Machine-learning estimates, not calculations

tetragonal Hf5Te4(110) on cubic FeSi(110) by ML-r2SCAN+rVV10 (remark: this method failed a lab check: work of separation) -> work of separation 1.8 J/m²
hexagonal LaGa2(10-11) on body-centered cubic Mo(111) by ML-r2SCAN+rVV10 -> work of separation 3.1 J/m²
cubic ZnTe(100) on cubic BaSnO3(100) by ML-r2SCAN+rVV10 -> work of separation 1.1 J/m²
R-3m Y2C(0001) on I4/mmm Gd2BiO2(103) by ML-r2SCAN+rVV10 -> work of separation 2.1 J/m²
tetragonal TiSb2(110) on tetragonal TeO2(101) by ML-r2SCAN+rVV10 (remark: this method failed a lab check: work of separation) -> work of separation 1.5 J/m²
Fm-3m CdF2(110) on Fd-3m Bi2Sn2O7(110) by ML-r2SCAN+rVV10 -> work of separation 0.9 J/m²
orthorhombic Ru2Si(010) on tetragonal TiAl(001) by ML-r2SCAN+rVV10 -> work of separation 5.2 J/m²
Pm-3m Pd3Sn(111) on R-3c InF3(0001) by ML-r2SCAN+rVV10 (remark: this method failed a lab check: work of separation) -> work of separation 0.7 J/m²